# Neural-network predictions for real and hypothetical materials

## CdFe₂I₂Cl₆ (P3̄, no. 147)
ML-r2SCAN+U+rVV10 shifted to the HSE06 gap results
refractive index at 589 nm (across c): 2.22

## NaBiWO₄(SO₄) (I4̄, no. 82)
ML-r2SCAN shifted to the HSE06 gap+SOC results
refractive index at 589 nm (across c): 2.06

## CdZrF6 (P-31c)
ML-r2SCAN+rVV10 shifted to the HSE06 gap results
refractive index at 589 nm (across c): 1.49

## KRbY2Te4 (P-6m2)
ML-r2SCAN+rVV10 shifted to the HSE06 gap results
refractive index at 589 nm (across c): 2.79

## CeZnSbN (P4/nmm, no. 129)
ML-r2SCAN shifted to the HSE06 gap+SOC results
refractive index at 589 nm (across c): 3.63

## Nb3Pt4Ge4 (I-42m)
ML-r2SCAN shifted to the HSE06 gap results
refractive index at 589 nm (across c): 5.51

## YLuF₆ (R3̄m, no. 166)
ML-r2SCAN shifted to the HSE06 gap results
refractive index at 589 nm (across c): 1.46

## K₃Dy₃Al₆Sb₂Te₁₀ (R3̄m, no. 166)
ML-r2SCAN+rVV10 shifted to the HSE06 gap results
refractive index at 589 nm (across c): 3.52

## ScInSe₂ (R3m, no. 160)
ML-r2SCAN+rVV10 shifted to the HSE06 gap results
refractive index at 589 nm (across c): 4.04

## K₄SnP₆O₁₈ (P31c, no. 159)
ML-r2SCAN shifted to the HSE06 gap results
refractive index at 589 nm (across c): 1.56

## CuVF6 (R-3)
ML-r2SCAN+U shifted to the HSE06 gap results
refractive index at 589 nm (across c): 2.00

## YSF (P4/nmm)
ML-r2SCAN shifted to the HSE06 gap results
refractive index at 589 nm (across c): 2.49

## Mg₃Ni₃MnO₈ (R3̄m, no. 166)
ML-r2SCAN+U shifted to the HSE06 gap results
refractive index at 589 nm (across c): 2.07

## Ba₂Ca₂Sb₂S (I4/mmm, no. 139)
ML-r2SCAN+rVV10 shifted to the HSE06 gap results
refractive index at 589 nm (across c): 3.59

## BaZnO₂ (I4̄2d, no. 122)
ML-r2SCAN shifted to the HSE06 gap+SOC results
refractive index at 589 nm (across c): 2.03

## Sr₃TiSbF₇ (P6̄m2, no. 187)
ML-r2SCAN shifted to the HSE06 gap results
refractive index at 589 nm (across c): 2.30

## NaLiMgCl₆ (P3̄1c, no. 163)
ML-r2SCAN+rVV10 shifted to the HSE06 gap results
refractive index at 589 nm (across c): 1.81

## NbCoSnO₆ (P4₂nm, no. 102)
ML-r2SCAN+U shifted to the HSE06 gap results
refractive index at 589 nm (across c): 2.33

## KInO₂ (R3̄m, no. 166)
ML-r2SCAN shifted to the HSE06 gap results
refractive index at 589 nm (across c): 1.91

## Ba3InSe4Cl (I41/amd)
ML-r2SCAN+rVV10 shifted to the HSE06 gap results
refractive index at 589 nm (across c): 2.39

## Fr₃AcLa₂Mo₆O₂₄ (P3̄m1, no. 164)
ML-r2SCAN+U shifted to the HSE06 gap results
refractive index at 589 nm (across c): 1.90

## Bi₄O₄IBr₃ (P4mm, no. 99)
ML-r2SCAN+rVV10 shifted to the HSE06 gap results
refractive index at 589 nm (across c): 2.74

## InBiO₃ (R3, no. 146)
ML-r2SCAN shifted to the HSE06 gap results
refractive index at 589 nm (across c): 2.34

## KHo2SbO6 (R3)
ML-r2SCAN shifted to the HSE06 gap results
refractive index at 589 nm (across c): 1.88

## Na2CaNbF8 (I-4)
ML-r2SCAN shifted to the HSE06 gap results
refractive index at 589 nm (across c): 1.50

## FrRb₂Au₃ (P4/mmm, no. 123)
ML-r2SCAN shifted to the HSE06 gap results
refractive index at 589 nm (across c): 3.20

## RbMg₄P₃ (R3̄m, no. 166)
ML-r2SCAN+rVV10 shifted to the HSE06 gap results
refractive index at 589 nm (across c): 2.79

## K₄FeP₄ (P4₂/nmc, no. 137)
ML-r2SCAN+rVV10 shifted to the HSE06 gap results
refractive index at 589 nm (across c): 3.29

## LaInCO (R3̄m, no. 166)
ML-r2SCAN shifted to the HSE06 gap results
refractive index at 589 nm (across c): 3.40

## Sr₃Mg₂K₂As₄ (P3̄m1, no. 164)
ML-r2SCAN shifted to the HSE06 gap results
refractive index at 589 nm (across c): 3.16

## K₄HfTe₄ (P4₂/nmc, no. 137)
ML-r2SCAN+rVV10 shifted to the HSE06 gap results
refractive index at 589 nm (across c): 2.25

## Fr₂Nb₃Br₅O₅F₂ (R3̄, no. 148)
ML-r2SCAN shifted to the HSE06 gap results
refractive index at 589 nm (across c): 2.13